Formula, Space group, System, Theory, Remark, Result
strontium lead tungsten oxide (Sr2PbWO6), "Fm-3m, cubic", -, ML-DFT (r2SCAN), -, ΔHf -2.5 eV atom⁻¹
calcium scandium cobalt hydride (Ca2ScCoH8), "P-4, tetragonal", -, ML-DFT (r2SCAN), -, hole effective mass mp* 6 m_0
shortite Na2Ca2C3O9, -, -, ML-r²SCAN+U, without LO-TO splitting, maximum zone-center phonon frequency (no LO-TO splitting) 1542 cm-1
Li4Co3Sn3P2O16, Cm, -, ML-r²SCAN+U, -, ΔHf -2.0 eV atom⁻¹
PtTe/ZrS2 monolayer contact, -, -, ML-r²SCAN+rVV10 with HSE06 band edges, this method failed a lab check, n-type Schottky barrier height 0.3 eV
β-Al1.5Ga0.5O3/β-AlIn0.5Ga0.5O3 on β-Ga2O3(010), -, -, an ML model of a dielectric-dependent hybrid with spin–orbit coupling, this method failed a lab check, CBO (β-AlIn0.5Ga0.5O3 relative to β-Al1.5Ga0.5O3) -1.4 eV
AgK2SbS4, "Pnn2, orthorhombic", "Sr dopant on a K site (SrK), in the growth limit that most favours this defect", ML-r²SCAN+rVV10 with HSE06 band edges, further charges may be stable, defect formation enthalpy with the Fermi energy at midgap 0.9 eV
Ni56Ta23B21 amorphous alloy, -, -, ML-DFT (r2SCAN), a learned potential made the glass, density ρ 11.4 g/cm³